README: all listed values are machine-learned estimates of what the stated method would give and should not be cited as calculations or measurements. Some random noise has been added.

Based on ML-estimated HSE06, the E_bind (neutral pair from neutral constituents, energy released on pairing) for the phosphorus-nickel pair (P_C–Ni_Si) in 4H-carborundum (P6_3mc) is estimated at 4.1 eV.
With the ML-estimated r²SCAN+rVV10 functional, the relaxed work of separation (cost per unit area of detaching the film, with the impurity on the more favourable face) for the Ir(001)/Al2O3(0001) (corundum structure) boundary decorated with H at a coverage of 0.80 ML (remark: this method failed a lab check: a work of adhesion's change between two substrates) works out to 1.1 J/m^2.
The entry for a hydrogen-for-tellurium substitution next to a niobium-for-zinc substitution in ZnTe (F4̄3m) records the ML-estimated HSE06 pairing energy (positive if bound) for neutral pair from neutral constituents as 1.4 eV.
For a system consisting of a zinc–fluorine defect pair (Zn_i–F_Ge) in zinc-blende GeSi (an ordered alloy), the ML-estimated HSE06 Eb (neutral defects, positive = bound) is about 3.71 eV.
With ML-estimated HSE06, the association energy (neutral pair from neutral constituents, energy cost of separating the pair) for a substitutional vanadium dopant neighboring a palladium interstitial in diamond cubic elemental silicon is 1.56 eV.
Density functional theory with ML-estimated r²SCAN+rVV10 puts the relaxed adhesion energy (work per area to split the interface, minimized over which surface keeps the impurity) for the Mg(0001)/TiB(101) (FeB type) stack with F at 0.85 monolayer coverage between the layers (remark: this method has passed no lab check, and failed one on pairs that react) at 2.0 J/m^2.
Evaluating the complex binding energy (neutral defects, > 0 is attractive) for C on Ge's site next to interstitial Al in diamond-cubic Ge (Fd-3m) with ML-estimated HSE06 gives about 1.3 eV.
In this work, the segregation energy (negative when the best interface site is more stable than a site inside the semiconductor) for Pd at an interstitial site at the plane of contact between Mo (bcc) and Ge(110) (remark: an idealized interface) at the ML-estimated r2SCAN level is -2.4 eV.
When diamond-cubic germanium (Fd-3m) containing interstitial F attached to the dopant-decorated vacancy MgV (remark: all defects neutral) is treated with ML-estimated HSE06, the interstitial-to-cluster binding energy is 2.0 eV.
